Output of a DFT surrogate for materials that may not exist

ML-r2SCAN meta-GGA run on amorphous Sn94Ta6 oxide (remark: a learned potential made the glass) finished: static dielectric constant = 15
ML-r2SCAN meta-GGA run on amorphous SiO2/HfO2 with an oxide layer of 75% P and 25% Mo (remark: a learned potential made the glass; this method failed a lab check; the HfO2 is largely crystalline) finished: threshold voltage shift = -0.46 V